Machine-learning estimates, not calculations

AlInP2(100) [zincblende (110)] with a Mo5Si3(110) overlayer was studied in ML-r2SCAN+rVV10 (remark: this method failed a lab check: work of separation), where its work of separation per unit area equals 2.61 J/m². Within ML-r2SCAN+rVV10, VNi3(101) with a TiGe2(111) overlayer is found to have a work of separation per unit area of 4.26 J/m². Within ML-r2SCAN+rVV10, C2/m TaTe2(20-1) on P63/mmc Re(0001) is found to have a work of separation per unit area of 1.6 J/m². Within ML-r2SCAN+rVV10, hexagonal La(0001) with a ScGe(111) overlayer is found to have a work of separation per unit area of 2.02 J/m². Within ML-r2SCAN+rVV10, P63/mmc Cd(0001) on Fm-3m SnF3(111) (remark: this method failed a lab check: work of separation) is found to have a work of separation per unit area of 0.39 J/m². Within ML-r2SCAN+rVV10, SrO(100) with a Sb(0001) overlayer (remark: this method failed a lab check: work of separation) is found to have a work of separation per unit area of 0.38 J/m². Within ML-r2SCAN+rVV10, RbErO2(10-14) with a Si(111) overlayer is found to have a work of separation per unit area of 1.32 J/m². Ba5Ta4O15(0001) with a LaH2(111) overlayer was studied in ML-r2SCAN+rVV10 (remark: this method failed a lab check: work of separation), where its work of separation per unit area equals 0.67 J/m². RbLaS2(0001) with a Ga(001) overlayer was studied in ML-r2SCAN+rVV10 (remark: this method failed a lab check: work of separation), where its work of separation per unit area equals 0.29 J/m². Within ML-r2SCAN+rVV10, RuP2(010) with a TlF(001) overlayer is found to have a work of separation per unit area of 0.76 J/m². Within ML-r2SCAN+rVV10, RuGa2(001) with an In(001) overlayer (remark: this method failed a lab check: work of separation) is found to have a work of separation per unit area of 2.01 J/m². PdCoO2(01-12) with a Co2MnGa(110) overlayer was studied in ML-r2SCAN+rVV10, where its work of separation per unit area equals 2.77 J/m². Ag(001) on B-terminated TaB2(0001) (aluminium diboride type) was studied in ML-r2SCAN+rVV10 (remark: this method has passed no lab check, and failed one on pairs that react), where its interface separation energy equals 2.23 J/m². C-type Pr2O3(110) with a SrCN2(01-12) overlayer was studied in ML-r2SCAN+rVV10, where its work of separation per unit area equals 1.23 J/m². LaSe(100) with a BiTi8O7(010) overlayer was studied in ML-r2SCAN+rVV10, where its work of separation per unit area equals 1.55 J/m². Ba2ZnN2(101) with a GaS(0001) overlayer was studied in ML-r2SCAN+rVV10, where its work of separation per unit area equals 0.44 J/m². Within ML-r2SCAN+rVV10, 1T'-MoTe2(001) with a bcc W(100) overlayer is found to have a work of separation per unit area of 2.15 J/m². TaP(103) with a Mo2B(001) overlayer was studied in ML-r2SCAN+rVV10, where its work of separation per unit area equals 4.22 J/m². SnTe(110) with a PtSi(101) overlayer was studied in ML-r2SCAN+rVV10 (remark: this method failed a lab check: work of separation), where its work of separation per unit area equals 1.23 J/m². Within ML-r2SCAN+rVV10, PtP2(100) with a Sb2Se3(100) overlayer is found to have a work of separation per unit area of 0.7 J/m². Within ML-r2SCAN+rVV10, InAs(110) with a NaI(110) overlayer is found to have a work of separation per unit area of 0.55 J/m². Within ML-r2SCAN+rVV10, Cu(111) with a NiMnSb(111) overlayer is found to have a work of separation per unit area of 2.84 J/m². Within ML-r2SCAN+rVV10, P63/mmc Pt2B(10-10) on P63/mmc Ti2InN(0001) is found to have a work of separation per unit area of 5.48 J/m². Pnma Ru2Si(010) on Pca21 HfO2(100) was studied in ML-r2SCAN+rVV10 (remark: this method failed a lab check: work of separation), where its work of separation per unit area equals 1.54 J/m².